Estimates for ideal, clean interfaces

We ran ML-estimated r²SCAN+rVV10 on TbMg(100)/ZnSiAs2(100) (remark: this method failed a lab check: work of separation) and found that its work of interfacial separation is 2.48 J m-2.

We ran ML-estimated r²SCAN+rVV10 on Li(110)/tetragonal BaTiO3(110) (remark: this method failed a lab check: work of separation) and found that its work of interfacial separation is 1.61 J m-2.

When PbClF(001)/RbCl(100) is calculated with ML-estimated r²SCAN+rVV10, the work of interfacial separation is 0.22 J m-2.

We ran ML-estimated r²SCAN+rVV10 on Cr5B3(101)/Ca(100) and found that its work of interfacial separation is 2.6 J m-2.

When cubic CdS(110)/Cu2GeS3(010) is calculated with ML-estimated r²SCAN+rVV10, the work of interfacial separation is 0.49 J m-2.

We ran ML-estimated r²SCAN+rVV10 on KO(010)/Pr2O2Te(101) and found that its work of interfacial separation is 0.87 J m-2.

We ran ML-estimated r²SCAN+rVV10 on Tc(0001)/TeO3(0001) (remark: this method failed a lab check: work of separation) and found that its work of interfacial separation is 5.49 J m-2.

We ran ML-estimated r²SCAN+rVV10 on YSe(100)/RhTe(10-10) and found that its work of interfacial separation is 1.39 J m-2.

We ran ML-estimated r²SCAN+rVV10 on AlTi4N3(0001)/PdTe(0001) and found that its work of interfacial separation is 3.62 J m-2.

When Pnma TiSi(110) on Pna21 CdP2(110) is calculated with ML-estimated r²SCAN+rVV10 (remark: this method failed a lab check: work of separation), the work of interfacial separation is 1.45 J m-2.

We ran ML-estimated r²SCAN+rVV10 on P6/mmm TaB2(10-11) on P-3m1 Mg3Sb2(10-11) (remark: this method failed a lab check: work of separation) and found that its work of interfacial separation is 1.03 J m-2.

We ran ML-estimated r²SCAN+rVV10 on P4132 Ta3Al2C(100) on P2/c ScNbO4(010) (remark: this method failed a lab check: work of separation) and found that its work of interfacial separation is 2.05 J m-2.

We ran ML-estimated r²SCAN+rVV10 on cubic CdSe(100)/Cu2SiS3(010) and found that its work of interfacial separation is 0.3 J m-2.

We ran ML-estimated r²SCAN+rVV10 on hexagonal La(0001)/BaS(100) (remark: this method failed a lab check: work of separation) and found that its work of interfacial separation is 0.81 J m-2.

When Pna21 BiInO3(110) on P-4m2 AlInAs2(001) [zincblende (100)] is calculated with ML-estimated r²SCAN+rVV10, the work of interfacial separation is 1.12 J m-2.

When P6/mmm SrAg5(11-21) on C2/m TaSb2(20-1) is calculated with ML-estimated r²SCAN+rVV10, the work of interfacial separation is 1.58 J m-2.

We ran ML-estimated r²SCAN+rVV10 on Ti3Al(0001)/ScAl3(111) and found that its work of interfacial separation is 3.68 J m-2.

We ran ML-estimated r²SCAN+rVV10 on NbIr(100)/ZrSi2(021) and found that its work of interfacial separation is 4.43 J m-2.

When Pnma PdSi(101) on P-6m2 InSe(0001) is calculated with ML-estimated r²SCAN+rVV10 (remark: this method failed a lab check: work of separation), the work of interfacial separation is 0.58 J m-2.

When IrO2(100)/Mo2N(101) is calculated with ML-estimated r²SCAN+rVV10, the work of interfacial separation is 5.51 J m-2.

We ran ML-estimated r²SCAN+rVV10 on Ag2O3(010)/SrO(100) and found that its work of interfacial separation is 1.8 J m-2.

We ran ML-estimated r²SCAN+rVV10 on MgV2O6(10-1)/BiO2(111) and found that its work of interfacial separation is 0.65 J m-2.

We ran ML-estimated r²SCAN+rVV10 on Ni3Sn4(100)/AlInN2(100) [wurtzite (11-20)] (remark: this method failed a lab check: work of separation) and found that its work of interfacial separation is 2.31 J m-2.

We ran ML-estimated r²SCAN+rVV10 on ZrRh3(111)/Hf(0001) and found that its work of interfacial separation is 5.22 J m-2.